We used a machine-learned model to estimate what the named method would give for every value below; these are not calculations or measurements. Some random noise has been added.

The ML-predicted r2SCAN result for the interfacial dopant segregation energy of interstitial chromium at the interface between Pt2Si and Si(110) (remark: an idealized interface) is about -1.3 eV.
ML-predicted HSE06 puts the binding energy Eb for neutral pair from neutral constituents (positive = bound) for the complex formed by substitutional bromine on the selenium site and substitutional strontium on the zinc site in zincblende ZnSe at 0.7 eV.
The ML-predicted HSE06 binding energy E_b (isolated defects minus complex) for neutral defects for the Sc–Cu complex (Sc_i–Cu_Ge) in zincblende SiGe (ordered alloy phase) is about 2.25 eV.
For an interface holding nitrogen at a dose of 7.4e14 cm^-2 between Ru(0001) and B-terminated aluminium diboride-structured VB2(0001) (remark: this method has passed no lab check, and failed one on pairs that react), we find the ML-predicted r2SCAN+rVV10 relaxed work of separation (impurity left on the energetically preferred surface) to be 2.55 J/m².
With the ML-predicted HSE06 functional, the association energy for neutral defects (isolated defects minus complex) for Ag on Si's site next to interstitial vanadium in diamond cubic Si (Fd-3m) works out to 2.28 eV.
